Machine-learning estimates (not first-principles results).

When melt-quenched amorphous (Al<sub>2</sub>O<sub>3</sub>)<sub>0.292</sub>(TiO<sub>2</sub>)<sub>0.417</sub>(La<sub>2</sub>O<sub>3</sub>)<sub>0.097</sub>(ZrO<sub>2</sub>)<sub>0.194</sub> is calculated with ML-r2SCAN+rVV10 (remark: a learned potential made the glass), the formation energy is -3.42 eV/atom.
We ran ML-r²SCAN on a Ti<sub>2</sub>Ga<sub>3</sub> contact on 3C-SiC(001) and found that its interface energy is 2.02 J/m².
We ran ML-r²SCAN on a (01-12)-oriented surface of Rb<sub>4</sub>Ba<sub>6</sub>Ni<sub>5</sub>Ru<sub>5</sub>O<sub>30</sub> (space group #166) and found that its work function is 4.03 eV.
We ran ML-r²SCAN on Zn<sub>2</sub>Be<sub>2</sub>SeS<sub>3</sub> (space group #31) (at a temperature of 300 K) and found that its isotopically pure lattice thermal conductivity is 18.5 W/(m K).
When CuMn<sub>2</sub>(PO<sub>4</sub>)<sub>3</sub> (space group #2) is calculated with ML-HSE, the electronic permittivity is 3.54.
We ran ML-r²SCAN on V6ZnMn (space group R3m) and found that its plasma frequency is 2.89 eV.
We ran ML-r2SCAN+rVV10 with HSE06 band edges on orthorhombic Ta<sub>5</sub>B<sub>6</sub>(010) on a Ba<sub>2</sub>Ge(001) [Pnma] substrate (remark: this method failed a lab check) and found that its electron barrier is 0.19 eV.
We ran ML-HSE on CoNi<sub>4</sub>AsTe<sub>2</sub> (space group #166) and found that its estimated band gap is 0.00 eV.
We ran ML-r²SCAN on a (104)-oriented surface of Mg<sub>2</sub>Al<sub>4</sub>GaFe<sub>2</sub>Cu<sub>3</sub> (space group #38) and found that its work function is 4.21 eV.
We ran ML-HSE on Sb on Ge's site in Mg2SnGeN4 (space group Pmn21) (remark: further charges may be stable) and found that its transition level above valence band (+1/0) is 2.68 eV.
When C<sub>5</sub>H<sub>6</sub>N<sub>4</sub>O<sub>4</sub> (space group #14) is calculated with ML-r2SCAN+rVV10, the estimated band gap is 2.90 eV.
We ran ML-r²SCAN on Zn<sub>6</sub>MoO<sub>8</sub> (space group #225) and found that its formation energy is -1.55 eV per atom.
We ran ML-HSE06+SOC on In0.8125Ga0.1875As0.6875P0.3125/Al0.3125Ga0.6875As0.0625Sb0.9375 on InP(001) (remark: this method failed a lab check) and found that its hole barrier from the first layer into the second is -0.75 eV.
When Ca replacing Cs (Ca<sub>Cs</sub>) in Cs<sub>2</sub>HfO<sub>3</sub> (space group #63) is calculated with ML-r2SCAN with HSE06 band edges (remark: further charges may be stable), the transition level above valence band (0/-1) is 5.18 eV.
When Hf<sub>4</sub>BN<sub>3</sub> (space group #221) is calculated with ML-r²SCAN, the bulk modulus is 255 GPa.
We ran ML-r²SCAN on a (100)-oriented surface of weberite-type La<sub>3</sub>NbO<sub>7</sub> (space group #62) and found that its ionization energy is 5.13 eV.